Estimates from a network trained on simulations for real and hypothetical materials:

orthorhombic TiSi(110) on rhombohedral Bi₂Te₃(0001) / ML-r2SCAN+rVV10 with HSE06 band edges (remark: this method failed a lab check) / Ec − EF at the interface -0.72 eV